Approximate values from a learned model for real and hypothetical materials

formula  symmetry  system  theory  remark  result
tetragonal ZrO2(001) on a trirutile ZnSb2O6(101) substrate  -  -  ML-r2SCAN+rVV10 with HSE06 band edges  -  ΔEv (ZrO2 relative to ZnSb2O6) -0.2 eV
Sn2VF6  C2/m  -  ML-r2SCAN+U+rVV10  -  hole mass 13 m₀
HfTl/a-Al2O3 stack, with 4.5 O/nm² at the interface  -  -  ML-r²SCAN  a learned potential made the glass  rigid work of separation 2.6 J m⁻²
melt-quenched amorphous Si0.77Y0.14Al0.09O1.08N0.53  -  -  ML-r²SCAN  a learned potential made the glass  predicted E_gap (incl. tail states) 3.6 eV
CaLa2PdPt2  Pnma  -  ML-r2SCAN+rVV10  -  bulk modulus K 77 GPa
GaSn14Sb  F-43m  -  ML-r²SCAN  -  shear modulus of elasticity 24 GPa
K in Rh at 700 K  -  -  ML-r²SCAN  -  grain boundary segregation free energy -1.7 eV
BaMg2As2  P-3m1  Ba vacancy, in the growth that favours it most  ML-r2SCAN+rVV10 with HSE06 band edges  further charges may be stable  defect formation enthalpy with the Fermi energy at midgap 1.4 eV
orthorhombic CaSO4(001) on a rhombohedral InF3(01-12) substrate  -  -  ML-r2SCAN+rVV10 with HSE06 band edges  -  ΔEv (CaSO4 relative to InF3) 2.6 eV
GaAl2  P4/nmm  -  ML-r²SCAN  -  formation energy 0.1 eV/atom
Nb2CS2/monolayer SnO contact  -  -  ML-r2SCAN+rVV10  -  unrelaxed W_sep 0.3 J m⁻²
melt-quenched amorphous Si0.79Al0.21O1.38N0.34  -  -  ML-HSE06  a learned potential made the glass  predicted E_gap (incl. tail states) 5.0 eV
melt-quenched amorphous SiO2–P2O5–TiO2 (69.6 mol% SiO2, 10.5 mol% P2O5, 19.9 mol% TiO2)  -  -  ML-r²SCAN  a learned potential made the glass  εs 5.3
Yb3Ga3(TeO3)4Pu6  P2/c  -  ML-HSE06  -  predicted band gap Eg 0.5 eV
Ga0.4375Al0.5625As/In0.1875Al0.8125As0.25Sb0.75 heterojunction, pseudomorphic on GaAs0.75P0.25(001)  -  -  ML-HSE06+SOC  this method failed a lab check  ΔEv (Al0.5625Ga0.4375As relative to In0.1875Al0.8125As0.25Sb0.75) -1.0 eV
film of fcc Au(111) on hexagonal WB2(10-12)  -  -  ML-r2SCAN+rVV10  this method failed a lab check  work of separation per unit area 2.7 J m⁻²
CaAu5 in contact with c-BN(110)  -  -  ML-r2SCAN with HSE06 band edges  this method failed a lab check  electron Schottky barrier 2.1 eV
Cs2SnS14  Pmma  at 300 K  ML-r²SCAN  -  isotope-pure lattice thermal conductivity (LTC) 0.4 W/(m K)
Ta5Al3 (31-2)  C2/m  -  ML-r²SCAN  -  surface formation energy 2.4 J m⁻²
KHg2RhCl8 (001)  P-1  -  ML-r2SCAN+rVV10  -  surface formation energy 0.2 J m⁻²
Ti5O2N5  C2/m  neutral N vacancy, N-rich  ML-r²SCAN  -  E_form 1.9 eV
Bi3SbTe6  R-3m  F substitutional on Te (F_Te)  ML-r2SCAN+rVV10 with HSE06 band edges  further charges may be stable  (+/0) defect level above the top of the valence band 0.6 eV
Cu2Mn3TiS8  R-3m  -  ML-r²SCAN  -  predicted band gap Eg 0.0 eV
ZrPd5Sn (111)  P4/mmm  -  ML-r²SCAN  -  surface formation energy 1.5 J m⁻²
CuPd(110) on Sr-ended SrHfO3(010) (orthorhombic perovskite structure)  -  -  ML-r2SCAN+rVV10 with HSE06 band edges  -  electron Schottky barrier 3.0 eV
CaEuTi2N4 (124)  Pmm2  -  ML-PBEsol  -  work function φ 2.7 eV
amorphous P75Ta11Nb12Zr2  -  -  ML-r²SCAN  a learned potential made the glass  mass density ρm 5.7 g/cc
PdH in contact with AlN(0001)  -  -  ML-r²SCAN  -  specific interfacial energy 0.8 J m⁻²
BaPuZnNiF10  R-3m  -  ML-r2SCAN+U  -  predicted band gap Eg 2.1 eV
GaP0.4375As0.5625/Al0.625Ga0.375As0.8125Sb0.1875 heterojunction, pseudomorphic on GaAs(110)  -  -  ML-HSE06+SOC  this method failed a lab check  ΔEc (Al0.625Ga0.375As0.8125Sb0.1875 relative to GaAs0.5625P0.4375) 0.0 eV
Fe5GaAl3 (10-10)  P6_3/mcm  -  ML-r²SCAN  -  work function φ 4.6 eV
Ge4SbS3  I4/mmm  -  ML-r2SCAN+rVV10  -  bulk modulus K 67 GPa